Estimates for ideal, clean interfaces

cubic Cu₃TaSe₄(100)/orthorhombic ZnSb(100) | estimated r²SCAN+rVV10 | work of separation: 0.53 J/m²
Pm-3n Mo3Si(100) on P213 OsSi(100) | estimated r²SCAN+rVV10 (remark: this method failed a lab check: work of separation) | work of separation: 5.45 J/m²
Pm-3m Ni3Si(100) on Im-3m Nb(110) | estimated r²SCAN+rVV10 | work of separation: 5.12 J/m²
TiSi₂(021) (Cmcm)/cubic Nb₃Pt(110) | estimated r²SCAN+rVV10 | work of separation: 4.39 J/m²
I41/amd Sn(100) on Imma Zn2SnO4(001) [spinel (100)] | estimated r²SCAN+rVV10 (remark: this method failed a lab check: work of separation) | work of separation: 1.37 J/m²
Pnma NaMgF3(101) on R-3 MnTiO3(01-12) | estimated r²SCAN+rVV10 | work of separation: 1.68 J/m²
Imma BaAg2(011) on Im-3m Mo(110) | estimated r²SCAN+rVV10 | work of separation: 1.89 J/m²
orthorhombic LaRh(010)/hexagonal Zn(0001) | estimated r²SCAN+rVV10 | work of separation: 1.76 J/m²
cubic FeCo(110)/C15 YPt₂(110) | estimated r²SCAN+rVV10 | work of separation: 3.38 J/m²
F-43m InP(100) on R-3m KYS2(10-14) | estimated r²SCAN+rVV10 | work of separation: 0.79 J/m²
cubic DyH₂(111)/hexagonal InN(0001)A | estimated r²SCAN+rVV10 (remark: this method failed a lab check: work of separation) | work of separation: 2.22 J/m²
cubic CoAl(110)/fcc Pd(111) | estimated r²SCAN+rVV10 | work of separation: 4.3 J/m²
Pm-3m MgAu(110) on I4/mmm Ba2ZrO4(001) | estimated r²SCAN+rVV10 (remark: this method failed a lab check: work of separation) | work of separation: 0.78 J/m²
Fm-3m RbBr(100) on Fm-3m SrS(100) | estimated r²SCAN+rVV10 | work of separation: 0.24 J/m²
TiN(001) coating on HfN(110) (rock salt type) | estimated r²SCAN+rVV10 (remark: this method has passed no lab check, and failed one on pairs that react) | work of separation: 2.44 J/m²
cubic ZrIr₃(100)/tetragonal Ta₂B(001) | estimated r²SCAN+rVV10 | work of separation: 7.03 J/m²